## SrLaErPa2Se6O3 (space group P1)
ML-r2SCAN results
hole mass (along c): 1.38 m_e